Rough figures, taken from calculations and perturbed at random

formula & space group & case & theory & remark & result \\
\hline
low quartz (silica) & - & ($\mathrm{B_{Si}}$ + $\mathrm{F_{i}}$) complex & approximate HSE & B_Si–F_i(-2) is lower with its parts further apart; B_Si–F_i can rearrange into a lower defect; F_i can rearrange into a lower defect & binding energy of the complex (> 0 is attractive) for $\mathrm{B_{Si}}^{-1}$ + $\mathrm{F_{i}}^{-1}$ ⇌ ($\mathrm{B_{Si}}$-$\mathrm{F_{i}}$)$^{-2}$ -1.48 eV \\
GeO$_2$ (germania) & P3$_1$21, #152 & bromine interstitial migration, α-quartz, q=-1 & approximate HSE & - & E$_m$ along [0 0 1] 0.36 eV \\
α-aluminum oxide & R$\bar{3}$c, #167 & ($\mathrm{Si_{Al}}$ + $\mathrm{H_{i}}$) complex & approximate HSE & - & binding energy of the complex (> 0 is attractive) for $\mathrm{Si_{Al}}^{+1}$ + $\mathrm{H_{i}}^{-1}$ ⇌ ($\mathrm{Si_{Al}}$-$\mathrm{H_{i}}$)$^{0}$ 0.57 eV \\
2H-aluminum nitride & - & ($\mathrm{Li_{Al}}$ + $\mathrm{V_{N}}$) complex & approximate HSE & - & binding energy of the complex (> 0 is attractive) for $\mathrm{Li_{Al}}^{0}$ + $\mathrm{V_{N}}^{+2}$ ⇌ ($\mathrm{Li_{Al}}$-$\mathrm{V_{N}}$)$^{+2}$ 2.9 eV \\
cubic diamond (carbon) & - & ($\mathrm{B_{C}}$ + $\mathrm{Mg_{C}}$) complex & approximate HSE & - & binding energy of the complex (> 0 is attractive) for E$_F$ at the VBM 2.81 eV \\
beta-silicon nitride & - & ($\mathrm{Si_{N}}$ + $\mathrm{V_{N}}$) complex & approximate HSE & - & charge-state transition level (+1/0) referenced to the VBM 2.05 eV \\
m-hafnia & - & ($\mathrm{Ca_{Hf}}$ + $\mathrm{F_{O}}$) complex & approximate HSE & - & binding energy of the complex (> 0 is attractive) for $\mathrm{Ca_{Hf}}^{-2}$ + $\mathrm{F_{O}}^{+1}$ ⇌ ($\mathrm{Ca_{Hf}}$-$\mathrm{F_{O}}$)$^{-1}$ 1.44 eV \\
germanium-I & - & ($\mathrm{In_{Ge}}$ + $\mathrm{V_{Ge}}$) complex & approximate HSE & - & binding energy of the complex (> 0 is attractive) for $\mathrm{In_{Ge}}^{-1}$ + $\mathrm{V_{Ge}}^{0}$ ⇌ ($\mathrm{In_{Ge}}$-$\mathrm{V_{Ge}}$)$^{-1}$ 1.54 eV \\
ZnTe (zinc telluride) & F$\bar{4}$3m, #216 & beryllium interstitial migration, zinc-blende, q=+2 & approximate r²SCAN & - & 3D migration energy barrier E$_m$ 0.84 eV \\
2H-molybdenum disulphide & P6$_3$/mmc, #194 & ($\mathrm{N_{S}}$ + $\mathrm{V_{S}}$) complex & approximate HSE & - & binding energy of the complex (> 0 is attractive) for neutral defects 1.23 eV \\
tetragonal SrTiO3 & I4/mcm & Mg on Ti's site next to Mg on Ti's site & approximate HSE & sensitive to the host's soft mode; the perfect host can distort, which the reference lacks; the host may rearrange around Mg_Ti–Mg_Ti(-2) & charge-state transition level (−2/−4) referenced to the VBM 0.72 eV \\
monoclinic zirconium dioxide & - & ($\mathrm{Hf_{Zr}}$ + $\mathrm{F_{i}}$) complex & approximate HSE & Hf_Zr–F_i can rearrange into a lower defect; the host may rearrange around F_i(0); F_i can rearrange into a lower defect & binding energy of the complex (> 0 is attractive) for $\mathrm{Hf_{Zr}}^{0}$ + $\mathrm{F_{i}}^{0}$ ⇌ ($\mathrm{Hf_{Zr}}$-$\mathrm{F_{i}}$)$^{0}$ -0.22 eV \\